Source of all values: a machine-learned model estimating the named method's output, not calculations or measurements. Some random noise has been added.

In the surrogate r2SCAN description of the Cr(110)/NbN(110) (rock salt structure) interface after the addition of H at 10.4 atoms per nm² (remark: not checked against measurements), the relaxed separation work (lower of the values for leaving the impurity on the film or on the substrate) is 2.43 J/m².
With the surrogate r2SCAN functional, the relaxed separation work for the interface between Ti(0001) and fluorite-type CaF2(111) containing N at a dose of 1.3e15 cm^-2 (remark: not checked against measurements) works out to 0.01 J/m2.
Turning to Ag(111)/MoB2(01-12) (rhombohedral MoB2 structure) with F at a coverage of 0.42 ML between film and substrate (remark: this method has passed no lab check, and failed one on pairs that react), the surrogate r2SCAN+rVV10 relaxed work of separation (impurity left on the energetically preferred surface) amounts to about 0.8 J/m².
With the surrogate r2SCAN functional, the relaxed separation work for the Ru(0001)-on-MoO2(-101) (tugarinovite structure) interface carrying C at a coverage of 0.62 ML (remark: not checked against measurements) works out to 1.47 J/m2.
Surrogate r2SCAN predicts the relaxed work of separation (impurity left on the energetically preferred surface) for the Cu(001)/Ti-ended TiB2(0001) (aluminium diboride structure) junction incorporating 12.6 N atoms per square nanometre (remark: not checked against measurements) to be 2.72 J/m².
The separation energy per unit area (after relaxation, impurity kept on the side that minimizes the energy) obtained with surrogate r2SCAN+rVV10 for Au(001) on ZrSiO4(101) (zircon structure) with 3/4 ML of H trapped beneath the film (remark: this method failed a lab check: a work of adhesion's change between two substrates) is about 0.8 J/m2.
Checked the surrogate r2SCAN relaxed separation energy per unit area for Ni(111) on Ta-ended tungsten carbide-type TaN(0001) with 1.2e15 C atoms per square centimetre between them (remark: not checked against measurements) and got about 5.1 J/m².
The surrogate r2SCAN+rVV10 work of separation for the Ni(001)/ilmenite-type MgTiO3(10-14) interface with Cr at 12.0 atoms per nm² (remark: this method failed a lab check: a work of adhesion's change between two substrates) is 2.0 J/m2.
With the surrogate r2SCAN+rVV10 functional, the relaxed separation work (lower of the values for leaving the impurity on the film or on the substrate) for the W(110)-on-X1 oxyorthosilicate-type La2SiO5(-101) interface carrying a sheet density of 3.5e14 O atoms per cm² (remark: this method failed a lab check: a work of adhesion's change between two substrates) works out to 1.3 J/m2.
